These calculated values have been blurred a little, so none is exact.

Applied to F on O's site next to a vacancy of O in theta-Al2O3 (C2/m) (remark: at or just beyond a band edge in HSE06), approximate hybrid DFT (HSE06) gives the (−2/−1) charge transition level above the VBM as about 6.35 eV.
The approximate hybrid DFT (HSE06) data give the (−3/0) charge transition level below the CBM for a N–Mg defect pair (N_O–Mg_Hf) in baddeleyite-type HfO2 as about 2.91 eV.
Based on approximate DFT (r2SCAN), the segregation energy at the most favourable site for Bi in Rh at 450 K is estimated at -1.0 eV.
Entry for a zirconium–oxygen divacancy (V_Zr–V_O) in zircon (ZrSiO4) (remark: the host may rearrange around v_O–v_Zr(+3); v_O–v_Zr(+3) may not be converged; the host may rearrange around v_Zr(+1); a lower state of v_Zr(+1) may be missing): approximate hybrid DFT (HSE06) Eb (Fermi level at the valence band maximum, energy released on pairing) = 1.61 eV.
In approximate hybrid DFT (HSE06), the Eb (neutral pair from neutral constituents, energy released on pairing) associated with a P–Ge defect pair (P_Si–Ge_Si) in quartz (SiO2) (P3221) is 0.79 eV.
The approximate DFT (r2SCAN) number for the three-dimensional diffusion barrier (upper limit) of Cr interstitial migration in monoclinic HfO2 (P21/c, triply positive, unpaired electrons: 3) is about 3.13 eV.
With the approximate r2SCAN+rVV10 with HSE06 band edges functional, the barrier height ΦBn for PtS2 monolayer/Pd(111) (remark: this method failed a lab check: a barrier's change between two contacts, against spectra) works out to about 1.10 eV.
Within the approximate DFT (r2SCAN) approximation, the acceptor ionization energy (−1/0) for a Mn–Au defect pair (Mn_i–Au_Si) in Si takes the value about 0.3 eV.
For Ge on (001) Si with S substitution for either Ge or Si at the interface (1.69×10¹⁴ cm⁻²), we find the approximate hybrid DFT (HSE06) relative energy when substituting for Si in the bulk-like region of Si (main interface site = 0) to be about 0.0 eV.
Estimated (−2/−1) charge transition level above the VBM for a Ga substitutional on P (Ga_P) in InP (approximate hybrid DFT (HSE06)): 1.18 eV.
Next is the 2D heterostructure PtS2/MoSeTe (remark: this method failed a lab check: barrier for holes), where approximate r2SCAN+rVV10 with HSE06 band edges puts the valence band offset of MoSeTe with respect to PtS2 at about 2.30 eV.
Note that the approximate hybrid DFT (HSE06) Eb (neutral pair from neutral constituents, energy released on pairing) for an oxygen–gallium divacancy (V_O–V_Ga) in monoclinic Ga2O3 (remark: v_Ga–v_O can rearrange into a lower defect; v_Ga can rearrange into a lower defect) is 5.03 eV.
Estimated migration barrier for 3D percolation for Cr interstitial migration in zinc blende BN (F-43m, doubly positive, unpaired electrons: 2) (approximate hybrid DFT (HSE06)): 2.4 eV.
For a S–Be defect pair (S_As–Be_Ga) in CuAu-I ordered In0.5Ga0.5As (P-4m2, ordered alloy), the approximate hybrid DFT (HSE06) Eb (neutral pair from neutral constituents, energy released on pairing) is about 0.54 eV.
The approximate DFT (r2SCAN) segregation energy at the most favourable site for Ge in Ir at 600 K is about -1.49 eV.
